Compound, Symmetry, Case, Method, Result
Al3Ba3P5, "R-3c, No. 167", T = 300 K, ML-r2SCAN+rVV10, isotopically pure lattice thermal conductivity 1.55 W m⁻¹ K⁻¹
AlO6ScY2, "P2_1/c, No. 14", T = 300 K, ML-r²SCAN, isotopically pure lattice thermal conductivity 6.8 W m⁻¹ K⁻¹
Ba3CoO9Sb2, "P-3m1, No. 164", T = 300 K, ML-r2SCAN+U, isotopically pure lattice thermal conductivity 5.1 W m⁻¹ K⁻¹
AgAsBaSr, "F-43m, No. 216", T = 300 K, ML-r2SCAN+rVV10, isotopically pure lattice thermal conductivity 1.00 W m⁻¹ K⁻¹
Al2As2CuNa2P, "Ibam, No. 72", T = 300 K, ML-r2SCAN+rVV10, isotopically pure lattice thermal conductivity 1.93 W m⁻¹ K⁻¹
AsNa2NbO6, "Ima2, No. 46", -, ML-r²SCAN, "isotopically pure average lattice thermal conductivity at room temperature (r2SCAN, BTE) 2.57 W m⁻¹ K⁻¹"
As2Be, "P2_1/c, No. 14", -, ML-r²SCAN, "isotopically pure average lattice thermal conductivity at room temperature (r2SCAN, BTE) 43 W m⁻¹ K⁻¹"
LaSbSe2, "P2_1/m, No. 11", T = 300 K, ML-r2SCAN+rVV10, isotopically pure lattice thermal conductivity 1.76 W m⁻¹ K⁻¹
Ca3CoO6Zn, "C2/c, No. 15", T = 300 K, ML-r2SCAN+U, isotopically pure lattice thermal conductivity 4.0 W m⁻¹ K⁻¹
F2HIRa2, "P4mm, No. 99", T = 300 K, ML-r²SCAN, isotopically pure lattice thermal conductivity 2.15 W m⁻¹ K⁻¹
CsGeNaO3, "Pna2_1, No. 33", T = 300 K, ML-r²SCAN, isotopically pure lattice thermal conductivity 1.33 W m⁻¹ K⁻¹
Cu3O4Si, "P4/n, No. 85", T = 300 K, ML-r²SCAN, isotopically pure lattice thermal conductivity 4.9 W m⁻¹ K⁻¹
BiZnO2Cl, Pc, at 300 K, ML-r²SCAN, isotopically pure lattice thermal conductivity 1.92 W m⁻¹ K⁻¹
AgBr6IrK2, "P-3m1, No. 164", T = 300 K, ML-r2SCAN+rVV10, isotopically pure lattice thermal conductivity 0.41 W m⁻¹ K⁻¹
Ca4Lu6BeCN10, P-1, temperature: 300, ML-r2SCAN+rVV10, "isotopically pure average lattice thermal conductivity at room temperature (r2SCAN, BTE) 4.5 W m⁻¹ K⁻¹"
Be2CdMgTe4, "I-42m, No. 121", -, ML-r2SCAN+rVV10, "isotopically pure average lattice thermal conductivity at room temperature (r2SCAN, BTE) 8.5 W m⁻¹ K⁻¹"
MnS2Zn, "P-4m2, No. 115", T = 300 K, ML-r2SCAN+rVV10, isotopically pure lattice thermal conductivity 23.4 W m⁻¹ K⁻¹
AgAuHg2O4, "C2/m, No. 12", temperature: 300, ML-r²SCAN, "isotopically pure average lattice thermal conductivity at room temperature (r2SCAN, BTE) 5.3 W m⁻¹ K⁻¹"
CaCoO8P2Sr, "P-1, No. 2", T = 300 K, ML-r2SCAN+U, isotopically pure lattice thermal conductivity 1.99 W m⁻¹ K⁻¹
Ba2SSe3, "C2/m, No. 12", temperature: 300, ML-r²SCAN, "isotopically pure average lattice thermal conductivity at room temperature (r2SCAN, BTE) 1.22 W m⁻¹ K⁻¹"
Tl6Te9P2Se7, Pmmn, at 300 K, ML-r2SCAN+rVV10, isotopically pure lattice thermal conductivity 0.251 W m⁻¹ K⁻¹
Cd4AlPTe4, I-4, temperature: 300, ML-r2SCAN+rVV10, "isotopically pure average lattice thermal conductivity at room temperature (r2SCAN, BTE) 3.3 W m⁻¹ K⁻¹"
InTaSO5(SO3), Pc, at 300 K, ML-r²SCAN, isotopically pure lattice thermal conductivity 0.68 W m⁻¹ K⁻¹
BaCs6NaTbTe6, "P2_1, No. 4", T = 300 K, ML-r2SCAN+rVV10, isotopically pure lattice thermal conductivity 0.33 W m⁻¹ K⁻¹